Properties predicted by machine learning for real and hypothetical materials.

[ML-DFT-HSE06] CsFeSe2 in Immm: high-frequency dielectric constant ε∞ = 4.93
[ML-HSE06, on the structure from r²SCANh] Sr6CdHf(InO3)6 in R-3: HSE06 electronic dielectric constant = 3.73
[ML-r²SCAN and PBEsol+U] CuTi2F9 in C2: high-frequency dielectric constant ε∞ = 6.67
[ML-DFT-HSE06] CaGe2O5 in C2/c: high-frequency dielectric constant ε∞ = 3.41
[ML-DFT-HSE06] Sn(AsS4)F in Pnma: high-frequency dielectric constant ε∞ = 4.59
[ML-DFT-r2SCAN] Al3In28ScN32 in P3m1: high-frequency dielectric constant ε∞ = 7.50
[ML-DFT-HSE06] C12H13NO6 in P-1: high-frequency dielectric constant ε∞ = 2.81
[ML-DFT-HSE06] Al3H4F5 in C2/c: high-frequency dielectric constant ε∞ = 2.43
[ML-DFT-r2SCAN] ordered CaSn0.5Ge2.5Se4 in Cmmm: ion-clamped dielectric constant (r²SCAN) = 20.2
[ML-DFT-HSE06] MgNi2C3O9 in P-3: high-frequency dielectric constant ε∞ = 3.07
[ML-DFT-HSE06] K5ZrTa2ZnBiO13 in P2: high-frequency dielectric constant ε∞ = 3.86
[ML-DFT-HSE06] IrPSi in P213: high-frequency dielectric constant ε∞ = 16.8
[ML-DFT-r2SCAN] SrCa3Cd4S8 in R-3m: high-frequency dielectric constant ε∞ = 5.73
[ML-DFT-r2SCAN] CaZrMoO6 in P-1: high-frequency dielectric constant ε∞ = 4.19
[ML-DFT-r2SCAN] beryllium aluminum oxide in Fd-3m: high-frequency dielectric constant ε∞ = 3.02
[ML-DFT-r2SCAN] Sr7La8In7Se2S28 in P1: ion-clamped dielectric constant (r²SCAN) = 6.04
[ML-DFT-HSE06] B8SbAs7 in F-43m: high-frequency dielectric constant ε∞ = 9.2
[ML-DFT-r2SCAN] HoBi2O4Cl in P4/mmm: high-frequency dielectric constant ε∞ = 5.09
[ML-DFT-r2SCAN] In2Te3Se2 in R3: high-frequency dielectric constant ε∞ = 10.3
[ML-r²SCAN and r²SCAN+rVV10] RbAlSe3 in P21/c: high-frequency dielectric constant ε∞ = 4.36
[ML-DFT-r2SCAN] SnNb2O7 in Pa-3: high-frequency dielectric constant ε∞ = 3.23
[ML-DFT-r2SCAN] Hf3Pd4Bi2Sb2 in I-42m: high-frequency dielectric constant ε∞ = 18.8
[ML-DFT-HSE06] FrEuO2 in P63/mmc: high-frequency dielectric constant ε∞ = 3.93
[ML-DFT-HSE06] SrLaNdMgO5 in Cm: high-frequency dielectric constant ε∞ = 3.89